Output of a DFT surrogate:

- SrGaNiGeRh (space group P4/nmm): ML-DFT (r2SCAN) longitudinal acoustic velocity 4.6 km/s
- Cs4Zn(NH2)6 (space group C222_1): ML-DFT (r2SCAN) maximum squared thickness-shear coupling factor 0 %
- Li3GaMo2O6(AsO4)2 (space group P-1): ML-DFT (r2SCAN) Fröhlich polaron constant α of conduction electrons 6
- RaCaCrF7 (space group P21/m): ML-r²SCAN+U shifted to the HSE06 gap lowest photon energy with direct absorption coefficient α_dir ≥ 10 μm⁻¹ 8.6 eV